Estimated by a model fitted to DFT

fcc Pt(110) grown on orthorhombic YGe$_3$(010) by estimated r2SCAN+rVV10 → interfacial work of separation 5.12 J m-2
β-W(110) grown on trigonal SiO$_2$(01-11) by estimated r2SCAN+rVV10 (remark: this method failed a lab check: work of separation) → interfacial work of separation 2.43 J m-2